Approximate values from a learned model for known or invented materials (not simulated directly):

When MgAg₄In₂ (I4/mmm, #139) is calculated with ML-DFT-r2SCAN, the sunlight absorbed by an opaque piece is 22.6 %.
When NaCuCl2 (R-3m) is calculated with ML-r2SCAN + SOC, the valence spin splitting is 0.00 meV.